A fitted model's guesses (not simulated directly)

Ba2CdV2O8 in R-3m by ML-r2SCAN => hole eff. mass (ab plane) 3.0 m0